Estimates for ideal, clean interfaces

orthorhombic Ir<sub>2</sub>Si(001) on a trigonal MgCl<sub>2</sub>(0001) substrate
functional: estimated r²SCAN+rVV10
remark: this method failed a lab check: work of separation
separation work: 0.3 J m-2

K(110)/Mo<sub>2</sub>N(001) (anti-anatase structure) interface
functional: estimated r²SCAN+rVV10
remark: this method has passed no lab check, and failed one on pairs that react
ideal work of separation (W<sub>sep</sub>): 0.8 J m-2

monoclinic CuAl(11-2) on an orthorhombic ScSi(111) substrate
functional: estimated r²SCAN+rVV10
separation work: 2.5 J m-2

TiO<sub>2</sub>(112) (I4<sub>1</sub>/amd) on an orthorhombic SiS<sub>2</sub>(010) substrate
functional: estimated r²SCAN+rVV10
separation work: 0.3 J m-2

P4/nmm Ta2Se(001) on P42/mnm MgSb2O6(100)
functional: estimated r²SCAN+rVV10
remark: this method failed a lab check: work of separation
separation work: 0.5 J m-2

CrB-type NiB(111) on a cubic Rb<sub>2</sub>O(111) substrate
functional: estimated r²SCAN+rVV10
remark: this method failed a lab check: work of separation
separation work: 0.7 J m-2

Cmmm Ta5B6(010) on Fm-3m PbTe(110)
functional: estimated r²SCAN+rVV10
remark: this method failed a lab check: work of separation
separation work: 1.3 J m-2

trigonal TiTe<sub>2</sub>(0001) on a tetragonal PbTiO<sub>3</sub>(210) substrate
functional: estimated r²SCAN+rVV10
remark: this method failed a lab check: work of separation
separation work: 0.3 J m-2

tetragonal Y<sub>2</sub>BiO<sub>2</sub>(101) on a rhombohedral KErS<sub>2</sub>(0001) substrate
functional: estimated r²SCAN+rVV10
remark: this method failed a lab check: work of separation
separation work: 1 J m-2

NaCl-type TbAs(100) on a γ-Ni(111) substrate
functional: estimated r²SCAN+rVV10
separation work: 2.6 J m-2

B1 NdSb(100) on a tetragonal LaOBr(001) substrate
functional: estimated r²SCAN+rVV10
remark: this method failed a lab check: work of separation
separation work: 0.2 J m-2

Pm-3m TmMg(100) on I4/mcm Zr2Ni(211)
functional: estimated r²SCAN+rVV10
separation work: 3 J m-2